Neural-network predictions for real and hypothetical materials

Task: estimate the ML-r²SCAN with HSE06 band edges result for VB on Si(111), with segregated H (remark: this method failed a lab check).
Answer: electron barrier 0.52 eV

Task: estimate the ML-r²SCAN with HSE06 band edges result for Zr2Rh on Si(001) (remark: this method failed a lab check).
Answer: electron barrier 0.31 eV